All values below are estimates from a machine-learned model of what the named method would give, not calculations or measurements. Some random noise has been added.

In the ML-predicted r²SCAN description of an interface between W and Si(111) containing P occupying one Si site (remark: an idealized interface), the bulk-to-interface segregation energy is -1.10 eV.
Within ML-predicted r²SCAN, the segregation energy (final minus initial energy as the dopant leaves the semiconductor interior for the best interface site) for an extra B atom between lattice sites at the interface between PtGe and Si(111) (remark: an idealized interface) comes to -2.3 eV.
System: a single Li interstitial at the Si(110) face beneath a layer of Y₂Au (remark: an idealized interface); functional: ML-predicted r²SCAN; interfacial segregation energy: about -0.1 eV.
For N on a host lattice site at the IrSi/Si(110) interface (remark: an idealized interface), the ML-predicted r²SCAN interface segregation energy (lowest-energy interface site minus semiconductor bulk site) is -1.6 eV.
For reference, the ML-predicted r²SCAN segregation energy (energy change on moving the dopant from inside the semiconductor to its most stable interface site) for N on a host lattice site at the GdSi₂/Si(001) interface (remark: an idealized interface) is about -2.0 eV.
The minimum segregation energy (interface minus semiconductor interior, at the most favourable site) that ML-predicted r²SCAN assigns to the RhSi/Si(110) interface with a single In atom replacing Si (remark: an idealized interface) is -1.7 eV.
Note that the ML-predicted r²SCAN best-site segregation energy for an interstitial Ta atom at the junction of MgIn and Si(001) (remark: an idealized interface) is about -1.90 eV.
For the segregation energy for the Bi_Si substitutional defect at the buried interface of La₂Ni₃-covered Si(110) (remark: an idealized interface), the ML-predicted r²SCAN value is -1.9 eV.
As for Se substituting for Si at the a-TaYO₄/Si(001) interface (remark: an idealized interface; a learned potential made the glass), the minimum segregation energy (interface minus semiconductor interior, at the most favourable site) with ML-predicted r²SCAN comes out at -0.8 eV.
For the Al interstitial in the interfacial region of Ta₅Si₃/SiGe(001) (remark: an idealized interface), the ML-predicted r²SCAN interface segregation energy is about -3.1 eV.
ML-predicted r²SCAN minimum segregation energy (interface minus semiconductor interior, at the most favourable site) for an interface between ScRu and Si(001) containing the N_i defect (remark: an idealized interface): -2.32 eV.
The ML-predicted r²SCAN segregation energy for one In atom in place of a host Si atom placed at the CuS₂-on-Si(110) interface (remark: an idealized interface) is -0.93 eV.
Next is the Bi_Si substitutional defect at the interface between Au and SiGe(001) (remark: an idealized interface), where ML-predicted r²SCAN puts the segregation energy (energy change on moving the dopant from inside the semiconductor to its most stable interface site) at about -0.9 eV.
The ML-predicted r²SCAN value of the bulk-to-interface segregation energy for one P atom in place of a host Si atom at the interface of Si(001) with an overlayer of Y₂In (remark: an idealized interface) is -1.5 eV.
If you need the interfacial segregation energy (energy at the preferred interface site, taking the semiconductor interior as zero) for an interstitial Ru atom at the interface between Y (hcp) and Ge(111) (remark: an idealized interface), ML-predicted r²SCAN gives -2.0 eV.
ML-predicted r²SCAN puts the best-site segregation energy for an extra Au atom between lattice sites at the Yb₃Si₅/SiGe(001) interface (remark: an idealized interface) at -4.13 eV.
For the segregation energy for Al at a site normally held by Si at the junction of ScNiSi (relaxed from COD 1523283) and Si(001) (remark: an idealized interface), the ML-predicted r²SCAN value is about -1.3 eV.
The minimum segregation energy (interface minus semiconductor interior, at the most favourable site) for Zn on a host lattice site where Sc₃Si₅ meets SiGe(110) (remark: an idealized interface), according to ML-predicted r²SCAN, is about -0.8 eV.
